Q: What does ML-r²SCAN give for Ta4W3Ru (Pmmm)?
A: The universal anisotropy is 0.100.

Q: What does ML-r²SCAN give for monoclinic ordered Mg0.5Zn0.5S (C2/m)?
A: The universal anisotropy is 1.33.

Task: estimate the ML-r²SCAN result for orthorhombic Sc2CuZn3 (Pmm2).
Answer: universal anisotropy 0.34

Q: What does ML-r²SCAN give for trigonal RbLaYPt6 (P-3m1)?
A: The universal anisotropy is 1.42.

Q: What does ML-r²SCAN give for monoclinic Ti2Mn5Al2H2Ir2 (Cm)?
A: The universal anisotropy is 0.63.

Q: What does ML-r2SCAN+U give for Ca2CrNiO6 (P21/c)?
A: The universal anisotropy is 0.111.

Q: What does ML-r²SCAN give for CaAl4V2Ga2W3 (P4/nmm)?
A: The universal anisotropy is 0.51.

Task: estimate the ML-r2SCAN+rVV10 result for rhombohedral Y8B2Sb2Te9 (R3).
Answer: universal anisotropy 0.207

Task: estimate the ML-r²SCAN result for Ca2Al7Si (P-4m2).
Answer: universal anisotropy 0.69

Q: What does ML-r²SCAN give for tetragonal Mn8Pt2Si (P4/mbm)?
A: The universal anisotropy is 1.20.

Task: estimate the ML-r²SCAN result for tetragonal CuCdSe2 (I-42d).
Answer: universal anisotropy 2.56

Q: What does ML-r²SCAN give for rhombohedral Mg2AgAu4Sn (R-3m)?
A: The universal anisotropy is 9.5.